These calculated values have been blurred a little, so none is exact

{"compound": "4H-SiC", "system": "Al substituting for Si paired with an O_i interstitial", "method": "approximate HSE06", "0/-1 ionization level above the VBM [eV]": 1.66}
{"compound": "beta-Ga2O3", "space_group": "C2/m", "system": "first-neighbour pair formed by the C-on-O substitution and a vacancy on the O sublattice", "method": "approximate HSE06", "thermodynamic +2/0 level above the valence band [eV]": 2.72}
{"compound": "bixbyite Y2O3", "system": "Y vacancy paired with an extra, interstitial H atom", "method": "approximate HSE06", "position of the -2/-4 level above the VBM [eV]": 4.71}